# Values estimated by a neural network for real and hypothetical materials

At the ML-r2SCAN+U level, Mn7O8 (space group Fm-3m) (at 300 K) shows a lattice thermal conductivity of 8.8 W/(m K).
At the ML-r2SCAN level, cubic ScTiCoNi (space group #216) shows an interband ε2 (0.75 eV) of 31.2.